Crystal  Space group  Method  Daylight through a 10 nm film [%]
Fe1 Ga3 Ni3 Si1  R-3, No. 148  ML-r2SCAN meta-GGA  22.4